Estimates, from a fitted model

Each compound, then its ML-estimated room-temperature resistivity [μΩ·cm]
Sr0.41Ca0.59RuO3 209
DyZn13 17.3
SmOs5 85
TbCo3O 88
Pm0.98Co0.02 109
CrIr (P4/mmm) 15.9
HfSi3 39.7
Cd3FeN 161
orthorhombic GdGe4Mo (No. 55) 125
Sr3Ir4Au13 39.5
LuGa2 41.9
Yb9Si2Sb3P 177
YIr2In (P63/mmc) 43.7
Mn2GeN 121
PrTi2B2C 69
TaPtGe 225
Ni3Ge2S2 50
SrGe5 172
BiO 43.7
LaMgNi 71
W2SbN2 136
Co1.05Ni0.2Ge 60
CeFe6Co2Ge2C3 125
SmBi0.8Sb0.2 47.4
Dy0.2Tm0.8 90
Cr0.2Fe1.8As 455
Si3Mo2 33.0
Ca3AsPb 307
orthorhombic Y3GaC3 (No. 51) 77
CaCoPO 113
SrCd2Rh3 (C2/m) 40.8
Eu2Ga3Cu 86